| Formula | Space group | Functional | ε_2^inter(0.5 eV) |
|---|---|---|---|
| NiCu4Y5 | P4/mmm | ML-r2SCAN meta-GGA | 70 |
| SrBa3As2N | Immm | ML-r²SCAN+rVV10 | 8.9 |
| IrGa3Ti2 | P6_3/mmc | ML-r2SCAN meta-GGA | 54 |
| PdBi4Co10Zn4Hf | P4/mmm | ML-r2SCAN meta-GGA | 56 |